Approximate values from a learned model for known or invented materials

formula  symmetry  case  method  remark  result
LaAlxLu1−xO3 (x = 0.75)/PbTiO3 heterojunction, strained to SrTiO3 (001)  -  -  an ML model of a dielectric-dependent hybrid with spin–orbit coupling  this method failed a lab check  valence band discontinuity ΔEv (positive if higher in LaAl0.75Lu0.25O3) -0.95 eV
tetragonal Li2FrF6  No. 136  -  ML-r2SCAN  -  static k value 10.7
tetragonal magnesium silicon nitride  No. 122  -  ML-r2SCAN  -  predicted band gap Eg 4.11 eV
ZnBa2S2F4  P21/c  -  ML-r²SCAN+rVV10  -  K0 57 GPa
rhombohedral Pd3TiO8  No. 166  (0001) face  ML-r2SCAN  -  specific surface energy 0.75 J/m²
hexagonal LiGeN  No. 186  (10-10) face  ML-r²SCAN+rVV10  -  E_vac − E_VBM 3.56 eV
LaScAl4Ga2Pt  P4mm  -  ML-r²SCAN+rVV10  -  ωp 3.51 eV
amorphous Si0.73Al0.27O1.243N0.414  -  -  ML-r2SCAN  a learned potential made the glass  static dielectric constant 5.97